Estimates for ideal, clean interfaces

Crystal & Functional & Remark & Result \\
\hline
InSe (0001) [P$\bar{6}$m2] on top of Ar (111) [Fm$\bar{3}$m] & ML-estimated r2SCAN+rVV10 & - & interface separation energy 0.1 J/m2 \\
P-6m2 GaSe(0001) on I41/a AgTcO4(112) & ML-estimated r2SCAN+rVV10 & - & interface separation energy 0.3 J/m2 \\
TiO (20$\bar{1}$) [C2/m] on top of V$_{8}$N (100) [P4$_{2}$/mnm] & ML-estimated r2SCAN+rVV10 & - & interface separation energy 3.6 J/m2 \\
Ti (0001) on top of scheelite-type PbWO$_{4}$ (101) & ML-estimated r2SCAN+rVV10 & this method failed a lab check: a work of adhesion's change between two substrates & work of interfacial separation per unit area 2.3 J/m2 \\
Tl (0001) on top of Si$_{3}$N$_{4}$ (10$\bar{1}$0) (β-silicon nitride type) & ML-estimated r2SCAN+rVV10 & this method failed its lab check & work of interfacial separation per unit area 0.8 J/m2 \\
YAg (110) [Pm$\bar{3}$m] on top of CaWO$_{4}$ (001) [I4$_{1}$/a] & ML-estimated r2SCAN+rVV10 & this method failed a lab check: work of separation & interface separation energy 1.3 J/m2 \\
LiGa (111) [Fd$\bar{3}$m] on top of NbC (100) [Fm$\bar{3}$m] & ML-estimated r2SCAN+rVV10 & - & interface separation energy 1.3 J/m2 \\
ZrIr$_{3}$ (110) [Pm$\bar{3}$m] on top of OsAl$_{2}$ (101) [I4/mmm] & ML-estimated r2SCAN+rVV10 & this method failed a lab check: work of separation & interface separation energy 4.9 J/m2 \\